Estimated by a model fitted to DFT

sinoite (Si<sub>2</sub>N<sub>2</sub>O), oxygen-on-nitrogen antisite defect next to a manganese interstitial defect (O<sub>N</sub>–Mn<sub>i</sub>); ML-HSE06; E<sub>bind</sub> (O<sub>N</sub><sup>-</sup> + Mn<sub>i</sub><sup>0</sup> → (O<sub>N</sub>-Mn<sub>i</sub>)<sup>-</sup>, energy cost of separating the pair): 1.93 eV
SiC (space group P63mc), Mn migration by the vacancy mechanism, 4H, on C's site, paired with a vacancy of C, charge +1; ML-estimated r²SCAN; migration barrier: 5.43 eV
wurtzite AlN, aluminum-on-nitrogen antisite defect next to germanium replacing aluminum (Al<sub>N</sub>–Ge<sub>Al</sub>); ML-HSE06 (remark: shallow levels aren't counted); (+/0) defect level above the top of the valence band: 3.26 eV
alpha-Ge, nitrogen on a lattice site next to zinc on a lattice site (N<sub>Ge</sub>–Zn<sub>Ge</sub>); ML-HSE06; E<sub>bind</sub> (N<sub>Ge</sub><sup>+</sup> + Zn<sub>Ge</sub><sup>2-</sup> → (N<sub>Ge</sub>-Zn<sub>Ge</sub>)<sup>-</sup>, energy cost of separating the pair): 1.41 eV
zinc blende GaSb (space group F-43m), migration of the Re<sub>Ga</sub>–V<sub>Ga</sub> pair, q = 0; ML-predicted HSE06; migration barrier: 1.8 eV
zircon-type ZrSiO<sub>4</sub> (space group I4<sub>1</sub>/amd), Ge<sub>i</sub> diffusion, q = +2; ML-r²SCAN; migration barrier: 0.83 eV
beta-Ga<sub>2</sub>O<sub>3</sub> (space group C2/m), lutetium replacing gallium next to a copper interstitial defect (Lu<sub>Ga</sub>–Cu<sub>i</sub>); surrogate HSE06; E<sub>bind</sub> (neutral defects, energy cost of separating the pair): 0.14 eV
zinc blende AlAs (space group F-43m), antimony replacing aluminum next to a nitrogen interstitial defect (Sb<sub>Al</sub>–N<sub>i</sub>); estimated HSE06 (remark: shallow levels aren't counted); (0/−) defect level above the top of the valence band: 1.73 eV